Learned estimates of DFT results for known or invented materials (not simulated directly):

Rb2GeF6 in Fdd2, no. 43; ML-HSE06; high-frequency dielectric constant 1.9
largely disordered HfPt in contact with a-Al2O3; ML-r2SCAN (remark: a learned potential made the glass; this method failed a lab check); effective work function (EWF) 3.8 eV
CH3PH3AsO2·H2O in P2_1, no. 4; ML-r2SCAN+rVV10; mh* 2.6 mₑ
Hf2InN in R-3m, (10-11) surface; ML-r2SCAN; surface energy 1.6 J/m2